Crystal & Symmetry & Case & Theory & Remark & Result \\
\hline
In0.0625Al0.8125Ga0.125As0.9375Sb0.0625/In0.25Al0.75As0.875P0.125, strained to Zn0.625Cd0.375Se (001) & - & - & ML-HSE06 + SOC & this method failed a lab check & conduction band offset (In0.25Al0.75As0.875P0.125 relative to In0.0625Al0.8125Ga0.125As0.9375Sb0.0625) 0.01 eV \\
ZnGa2As2 & P-3m1 & (01-12) surface & ML-r2SCAN+rVV10 & - & γ_surf 0.60 J/m^2 \\
Ga6YZr5 & Immm & - & ML-r2SCAN & - & Drude plasma energy ħΩ_p 3.82 eV \\
ordered Hf0.75Zr0.25O2 & P1 & substitutional chromium on the zirconium site (CrZr), under the most favorable growth conditions for the defect & ML-r2SCAN with HSE06 band edges & further charges may be stable & formation energy for EF in the middle of the band gap 0.73 eV \\